I-4 Ni3P(110) on C2/m Sr2Ru3O10(10-1); ML-r²SCAN+rVV10 (remark: this method failed a lab check); interface separation energy 1.9 J m-2
Ru (0001)–Mg2SiO4 (100) interface; ML-r²SCAN+rVV10 with HSE06 band edges; electron Schottky barrier 3.4 eV